| Formula | Symmetry | Case | Functional | Remark | Result |
|---|---|---|---|---|---|
| mercury titanium oxide HgTiO₃ | Imma | (121)-oriented surface, from the bulk band edges | ML-DFT-r2SCAN | - | ionization potential 6.64 eV |
| a-TiO₂–SiO₂–Y₂O₃ (46.2 mol% TiO₂, 46.2 mol% SiO₂, 7.5 mol% Y₂O₃) | - | - | an ML model of a learned potential | - | mass density 3.41 g/cm3 |
| rubidium praseodymium fluoride RbPrF₃ | C2/m | - | ML-DFT-r2SCAN | - | m_e* 1.01 m₀ |
| junction between InGaAs (In fraction 0.625) and InAsP (P fraction 0.3125), (001) orientation, at the in-plane lattice constant of Al₀.₈₁₂₅Ga₀.₁₈₇₅Sb | - | - | ML-HSE06 with spin–orbit coupling | this method failed a lab check | conduction band offset (second layer relative to the first layer) 0.13 eV |
| NaCu(SeO4)F | C2/c | - | ML-DFT-HSE06 | - | electronic dielectric constant 2.75 |
| amorphous Y51Zr49 oxynitride with 5% N | - | - | ML-r2SCAN+rVV10 | a learned potential made the glass | elastic modulus (E) 125 GPa |
| 1T-TaS₂/1L-MoSi₂N₄ contact | - | - | ML-r2SCAN+rVV10 | - | energy per unit area to separate the interface into unrelaxed slabs 0.31 J/m² |
| gold indium telluride AuIn₃Te₅ | C222 | - | ML-r2SCAN+rVV10 | - | bulk modulus B_0 33.2 GPa |
| Y2Os3Zn | R-3m | (0001) surface | ML-DFT-r2SCAN | - | work function 2.90 eV |
| Hf₂Cu in contact with zinc telluride (110) | - | - | ML-DFT-r2SCAN | - | interfacial energy σ 0.45 J/m² |
| PrGa2Cu2Bi2 | I4/m | - | ML-DFT-r2SCAN | - | G 22.4 GPa |
| AlTlSi₂Ge₂P₂ | P1̄ | - | ML-HSE06 with spin-orbit coupling where it matters, over all directions | - | m_e* 0.33 m₀ |